monoclinic Am2O2I (C2/m, no. 12) was studied in ML-DFT (r2SCAN), where its formation energy equals -2.8 eV per atom. Within ML-r2SCAN+rVV10, monoclinic RbBaCrS4 (P21/m, no. 11) is found to have a formation energy of -1.4 eV per atom. Within ML-r2SCAN+rVV10, BaMgSnS4 (Fdd2) is found to have a formation energy of -1.4 eV per atom. orthorhombic Ba3RaCoNi3S8 (Amm2, no. 38) was studied in ML-DFT (r2SCAN), where its formation energy equals -1.4 eV per atom. triclinic Tl2Cr2O7 (P-1, no. 2) was studied in ML-DFT (r2SCAN), where its formation energy equals -1.6 eV per atom. rhombohedral Be4Al6Se13 (R3m, no. 160) was studied in ML-hybrid DFT (HSE06), where its formation energy equals -0.9 eV per atom. monoclinic KBiHf2Ti4O14 (Pc, no. 7) was studied in ML-HSEsol, where its formation energy equals -3.1 eV per atom. Within ML-vdW-DF-cx, rhombohedral YO(OH) (R-3m, no. 166) is found to have a formation energy of -2.7 eV per atom.